These calculated values have been blurred a little, so none is exact

approximate HSE06 gives S replacing an O atom next to Ta substituting for Hf in monoclinic HfO2 (remark: some electrons of S_O–Ta_Hf(-2) may be the host's own; a level of S_O–Ta_Hf may be missing) an energy gain upon S_O(-1) + Ta_Hf(-1) → S_O–Ta_Hf(-2) of 0.53 eV.

approximate HSE06 gives B on Si's site next to interstitial C in 4H-SiC a binding energy (positive if they attract) (B_Si(-1) + C_i(+2) → B_Si–C_i(+1)) of 4.22 eV.